Estimates for ideal, clean interfaces

| Compound | Method | Remark | Work of separation [J/m²] |
|---|---|---|---|
| P63/mmc Mg(10-10) on I4/mmm Ba4As2O(001) | surrogate r2SCAN+rVV10 | this method failed a lab check: work of separation | 1 |
| interface between Cu(111) and Y2SiO5(001) | surrogate r2SCAN+rVV10 | this method failed a lab check: a work of adhesion's change between two substrates | 0.9 |